# Properties predicted by machine learning for known or invented materials

According to ML-r2SCAN and HSE06, LiPr2AsO6 (P21/c) has a static relative permittivity of 18.1. According to ML-r2SCAN+U, tetragonal Ba₃Mn₂Ag₆Pd₄F₂₄ (No. 136) (temp. 300 K) has a phonon thermal conductivity of the isotopically pure crystal of 0.79 W/(m·K). According to ML-r2SCAN+U, orthorhombic KZnCl₃ (No. 66) has a mh of 2.74 m₀. According to ML-HSE, Sr2MgH2O2 (I4/mmm) has a formation energy of -1.80 eV atom⁻¹.